Properties predicted by machine learning for possibly hypothetical materials.

ML-HSE06 + spin-orbit coupling gives the InSb0.0625As0.9375/In0.0625Ga0.9375P0.0625Sb0.9375 heterojunction, coherently strained to (001)-oriented GaAs0.5Sb0.5 (remark: this method failed a lab check) a conduction-band edge of In0.0625Ga0.9375P0.0625Sb0.9375 above that of InAs0.9375Sb0.0625 of 0.96 eV.
ML-r2SCAN with HSE06 band edges gives the Pu vacancy in O6 Po2 Pu1 (space group P-3m1, #164) (remark: further charges may be stable) a transition level ε(0/-1) measured from the VBM of 0.62 eV.
ML-r²SCAN gives amorphous HfAsSe (atomic ratio Hf:As:Se = 10:9:81) (remark: a learned potential made the glass) a DC dielectric constant of 10.9.
ML-HSE gives Be4 Ge2 N7 P1 (space group C2, #5) a predicted E_gap of 4.80 eV.
ML-r²SCAN predicts that the (14-50) facet of Li3 Se3 Y1 (space group R-3, #148) has a surface energy γ of 0.42 J m⁻².
ML-GGA-PBEsol predicts that the (01-18) facet of Ge1 N1 Ti3 (space group R3m, #160) has a surface energy γ of 2.05 J m⁻².
an ML model of the study of a defect (r2SCAN+rVV10, against HSE06's band edges) predicts that interstitial H in K2TlUSe4 (space group P2/m) (remark: further charges may be stable) has a defect formation energy E_f (EF at midgap, most favorable chemical potentials) of 1.14 eV.
ML-r²SCAN predicts that FrAlH4 (space group I41/amd) has a predicted E_gap of 4.95 eV.
ML-r2SCAN+rVV10 gives Ce1 N2 Sr1 (space group R-3m, #166) a predicted E_gap of 1.36 eV.
ML-HSE06 with spin-orbit coupling predicts that Au1 C2 F3 Pr2 (space group C2/m, #12) (remark: 4f levels left out) has a predicted E_gap of 1.02 eV.
ML-r2SCAN+rVV10 predicts that hexagonal TiB2(0001)/rhombohedral MoS2(0001) (remark: this method failed a lab check) has a W_sep of 2.58 J m⁻².
ML-r2SCAN with HSE06 band edges predicts that a native W interstitial in orthorhombic Sc2W3O12 (remark: further charges may be stable) has a transition level ε(+1/0) measured from the VBM of 4.56 eV.